Machine-learning estimates, not calculations

According to ML-HSE06, the Mn–O complex (Mn_i–O_N) in wurtzite gallium nitride (remark: shallow levels aren't counted) has a (2+/3+) thermodynamic transition level above the valence band edge of 0.9 eV.

According to ML-predicted HSE06, Y on La's site next to interstitial Co in hexagonal La2O3 in P-3m1 (remark: shallow levels aren't counted) has a (2+/3+) thermodynamic transition level above the valence band edge of 1.52 eV.

According to ML-estimated HSE06, the Zn–Ga complex (Zn_Al–Ga_Al) in θ-alumina (remark: shallow levels aren't counted) has a (0/+) thermodynamic transition level above the valence band edge of 0.43 eV.

According to ML-HSE06, the Si–B complex (Si_Hf–B_Hf) in monoclinic hafnium oxide in P2_1/c (remark: shallow levels aren't counted) has a (4-/3-) thermodynamic transition level above the valence band edge of 5.56 eV.

According to ML-HSE06, Si on Se's site next to a vacancy of W in 2H-WSe2 in P63/mmc (remark: shallow levels aren't counted) has a (2-/-) thermodynamic transition level above the valence band edge of 1.02 eV.

At the ML-predicted HSE06 level, the S–In complex (S_C–In_Si) in 4H-silicon carbide in P6_3mc (remark: shallow levels aren't counted) shows a (0/+) thermodynamic transition level above the valence band edge of 2.99 eV.

At the ML-predicted HSE06 level, C on Mg's site next to Ga on Mg's site in MgO in Fm-3m (remark: shallow levels aren't counted) shows a (2-/-) thermodynamic transition level above the valence band edge of 5.27 eV.

At the estimated HSE06 level, the Na–Be complex (Na_i–Be_i) in cubic scandium oxide (remark: shallow levels aren't counted) shows a (+/3+) thermodynamic transition level above the valence band edge of 4.36 eV.

At the ML-estimated HSE06 level, La on Ti's site next to Mg on Ti's site in rutile TiO2 in P42/mnm (remark: shallow levels aren't counted) shows a (-/0) thermodynamic transition level above the valence band edge of 0.5 eV.

According to ML-HSE06, the Zn–La complex (Zn_Al–La_Al) in w-aluminum nitride (remark: shallow levels aren't counted) has a (0/+) thermodynamic transition level above the valence band edge of 0.49 eV.

At the ML-HSE06 level, the Ni–As complex (Ni_i–As_O) in bixbyite yttrium oxide (remark: shallow levels aren't counted) shows a (4+/5+) thermodynamic transition level above the valence band edge of 1.14 eV.

According to ML-predicted HSE06, the vacancy–Zn complex (V_O–Zn_In) in bixbyite indium oxide in Ia-3 (remark: shallow levels aren't counted) has a (+/2+) thermodynamic transition level above the valence band edge of 0.22 eV.

According to surrogate HSE06, B on Si's site next to Na on Si's site in alpha-quartz SiO2 in P3221 (remark: shallow levels aren't counted) has a (0/+) thermodynamic transition level above the valence band edge of 1.38 eV.

According to ML-estimated HSE06, the Mn–Cu complex (Mn_i–Cu_i) in zircon-type hafnium silicate (remark: shallow levels aren't counted) has a (+/2+) thermodynamic transition level above the valence band edge of 3.89 eV.

According to surrogate HSE06, Mg on Si's site next to interstitial H in Si2N2O in Cmc21 (remark: shallow levels aren't counted) has a (0/+) thermodynamic transition level above the valence band edge of 0.63 eV.

At the estimated HSE06 level, Sb on Ga's site next to a vacancy of Ga in zinc-blende GaP in F-43m (remark: shallow levels aren't counted) shows a (3-/-) thermodynamic transition level above the valence band edge of 2.14 eV.

According to estimated HSE06, the Pd–O complex (Pd_C–O_C) in cubic diamond (carbon) (remark: shallow levels aren't counted) has a (0/+) thermodynamic transition level above the valence band edge of 1.41 eV.

At the ML-predicted HSE06 level, the N–Cu complex (N_i–Cu_Ga) in zinc-blende gallium arsenide in F-43m (remark: shallow levels aren't counted) shows a (2-/-) thermodynamic transition level above the valence band edge of 1.09 eV.

At the surrogate HSE06 level, the Si–Pd complex (Si_i–Pd_Si) in diamond cubic silicon in Fd-3m (remark: shallow levels aren't counted) shows a (-/0) thermodynamic transition level above the valence band edge of 0.96 eV.

At the ML-estimated HSE06 level, the Lu–B complex (Lu_Al–B_Al) in rhombohedral perovskite lanthanum aluminate (remark: shallow levels aren't counted) shows a (+/2+) thermodynamic transition level above the valence band edge of 0.43 eV.

According to ML-estimated HSE06, the Sr–Ga complex (Sr_B–Ga_B) in cubic boron nitride (remark: shallow levels aren't counted) has a (-/0) thermodynamic transition level above the valence band edge of 1.98 eV.

At the ML-predicted HSE06 level, the Y–Mo complex (Y_Ga–Mo_Ga) in β-gallium oxide in C2/m (remark: shallow levels aren't counted) shows a (2+/3+) thermodynamic transition level above the valence band edge of 1.35 eV.

At the ML-HSE06 level, interstitial H next to interstitial Li in 2H-MoS2 in P63/mmc (remark: shallow levels aren't counted) shows a (0/2+) thermodynamic transition level above the valence band edge of 0.44 eV.

At the ML-predicted HSE06 level, In on Al's site next to Ni on Al's site in zinc-blende AlAs in F-43m (remark: shallow levels aren't counted) shows a (-/0) thermodynamic transition level above the valence band edge of 0.62 eV.

At the ML-HSE06 level, the K–Co complex (K_i–Co_i) in alpha-germanium (remark: shallow levels aren't counted) shows a (0/2+) thermodynamic transition level above the valence band edge of 0.67 eV.

At the ML-estimated HSE06 level, S on N's site next to interstitial H in beta-Si3N4 in P63/m (remark: shallow levels aren't counted) shows a (2-/0) thermodynamic transition level above the valence band edge of 5.2 eV.

At the estimated HSE06 level, the Se–Al complex (Se_O–Al_Zn) in InGaZnO4 (IGZO) in P2/m (an ordered alloy) (remark: shallow levels aren't counted) shows a (+/2+) thermodynamic transition level above the valence band edge of 0.45 eV.

At the ML-HSE06 level, the Na–Ge complex (Na_i–Ge_Zn) in sphalerite zinc selenide (remark: shallow levels aren't counted) shows a (0/+) thermodynamic transition level above the valence band edge of 2.42 eV.

According to ML-estimated HSE06, interstitial Li next to interstitial vanadium (V, which isn't a vacancy) in rutile SnO2 in P42/mnm (remark: shallow levels aren't counted) has a (0/+) thermodynamic transition level above the valence band edge of 2.74 eV.

At the surrogate HSE06 level, Mg on Zr's site next to Zr on Hf's site in HfZrO4 in Pc (an ordered alloy) (remark: shallow levels aren't counted) shows a (2-/0) thermodynamic transition level above the valence band edge of 1.14 eV.

According to ML-HSE06, the Sr–Al complex (Sr_B–Al_B) in cubic boron arsenide in F-43m (remark: shallow levels aren't counted) has a (-/0) thermodynamic transition level above the valence band edge of 0.93 eV.